# Estimates from a network trained on simulations (not first-principles results)

When K3ScCl6 (P21/c) is calculated with ML-DFT (r2SCAN), the ε_elec from r2SCAN is 2.60.
When Na3Ag15IBr17 (Immm) is calculated with ML-DFT (r2SCAN), the ε_elec from r2SCAN is 4.70.